Estimates, from a fitted model

Columns: ML-estimated heat of formation [eV/atom]; ML-estimated Young's modulus E [gigapascals]; ML-estimated thermal conductivity [W/(m K)]
PrIr2C2 | -0.46 211 13.1
KHCl$_2$ | -1.53 20.2 1.74
GaLi$_3$O$_3$ | -2.27 137 6.2
Ti$_2$CeTe$_6$ | -0.98 47.6 2.14
Na3Zn7I2N5 | -0.39 88 2.25
Mn$_2$CaO$_3$ | -2.44 157 4.84
TmOF | -4.23 191 5.4
VO$_3$ | -2.12 80 4.29
Zn$_{1.1}$Al$_{2.9}$ | -0.04 91 119
Cr0.015Pb0.985Te0.76Se0.24 [Fm-3m] | -0.38 60 1.44
Zr$_2$Sb | -0.81 111 10.3
Ag$_3$Ga$_3$Nb$_3$LaS$_{15}$ | -0.98 58 0.84
CdCr$_3$La$_3$Rb$_2$O$_{11}$ | -2.76 152 1.90
Y$_2$SrSe$_4$ [Pnma] | -2.22 70 1.75
RbFO$_3$ | -1.16 17.2 0.87
Gd2Zn3Sb4O12 | -2.13 70 1.36
NaYCO4 | -2.67 84 2.67
BiCd [Pbca] | 0.01 39.5 4.49
As$_{32}$S$_{21}$Cl$_6$ | -0.21 19.6 1.09
TiNi4 | -0.34 231 26.8
SnCa$_3$Se$_4$ [P4/mmm] | -1.75 76 1.69
Sr$_4$Sb$_3$ | -1.15 47.9 0.96
RbErMo$_2$O$_8$ | -2.52 54 2.38
Pd5Sn | -0.36 144 37.5